Machine-learning estimates, not calculations

According to ML-r2SCAN+rVV10, a Zr3Ge(100)/ZrPtGe(100) junction has a work of separation W_sep of 3.54 J m-2.

At the ML-r2SCAN+rVV10 level, a CrO2(100)/Co2B(110) junction shows a work of separation W_sep of 2.31 J m-2.

According to ML-r2SCAN+rVV10, a NiMnSb(111)/AuSn(0001) junction has a work of separation W_sep of 2.98 J m-2.

At the ML-r2SCAN+rVV10 level, an YGe3(010)/Sr2Ru3O10(10-1) junction shows a work of separation W_sep of 4.47 J m-2.

At the ML-r2SCAN+rVV10 level, a LaSF(001)/PbI2(0001) junction shows a work of separation W_sep of 0.24 J m-2.

According to ML-r2SCAN+rVV10, a TaSi2(10-11)/Ni2Si(001) junction has a work of separation W_sep of 3.65 J m-2.

At the ML-r2SCAN+rVV10 level, a Zr5Si3(10-10)/Tm2O2S(0001) junction (remark: this method failed a lab check: work of separation) shows a work of separation W_sep of 2.41 J m-2.

According to ML-r2SCAN+rVV10, a SnTe(100)/ThSe2(001) junction has a work of separation W_sep of 0.65 J m-2.

According to ML-r2SCAN+rVV10, a Pt3Si(10-1)/ScB2(10-11) junction has a work of separation W_sep of 3.46 J m-2.

At the ML-r2SCAN+rVV10 level, a WSi2(001)/PdGa(100) junction shows a work of separation W_sep of 2.63 J m-2.

According to ML-r2SCAN+rVV10, C2/c Pd5B2(100) on Pnma IrGe(001) has a work of separation W_sep of 2.8 J m-2.

According to ML-r2SCAN+rVV10, a hexagonal MoTe2(0001)/NaScO2(10-14) junction has a work of separation W_sep of 0.36 J m-2.

According to ML-r2SCAN+rVV10, a HoRh(100)/CdCN2(01-12) junction (remark: this method failed a lab check: work of separation) has a work of separation W_sep of 1.94 J m-2.

According to ML-r2SCAN+rVV10, an YIr2(110)/tetragonal PbTiO3(100) junction (remark: this method failed a lab check: work of separation) has a work of separation W_sep of 2.18 J m-2.

At the ML-r2SCAN+rVV10 level, a LaPb3(100)/OsSi(100) junction (remark: this method failed a lab check: work of separation) shows a work of separation W_sep of 2.97 J m-2.

At the ML-r2SCAN+rVV10 level, Immm V3B4(110) on Pm-3m YPd3(100) shows a work of separation W_sep of 3.53 J m-2.

At the ML-r2SCAN+rVV10 level, an IrO2(110)/HfB2(0001) junction shows a work of separation W_sep of 5.75 J m-2.

According to ML-r2SCAN+rVV10, Pb(111) on a Zr-terminated SrZrO3(010) substrate (remark: this method failed a lab check: a work of adhesion's change between two substrates) has a work of separation W_sep of 0.62 J m-2.

At the ML-r2SCAN+rVV10 level, a CuAlSe2(110)/MgI2(01-11) junction shows a work of separation W_sep of 0.2 J m-2.

At the ML-r2SCAN+rVV10 level, a ThSe(100)/Sr2Ta2O7(010) junction (remark: this method failed a lab check: work of separation) shows a work of separation W_sep of 0.94 J m-2.

According to ML-r2SCAN+rVV10, Fm-3m NbN(100) on Pmmn Cu3Ge(001) has a work of separation W_sep of 1.67 J m-2.

According to ML-r2SCAN+rVV10, a VNi3(001)/Rb2TeCl6(100) junction (remark: this method failed a lab check: work of separation) has a work of separation W_sep of 0.54 J m-2.

According to ML-r2SCAN+rVV10, a Ta2Se(001)/Y2Ge2O7(001) junction (remark: this method failed a lab check: work of separation) has a work of separation W_sep of 0.42 J m-2.

According to ML-r2SCAN+rVV10, a Zr5Al3C(10-10)/ScPt3(110) junction has a work of separation W_sep of 4.84 J m-2.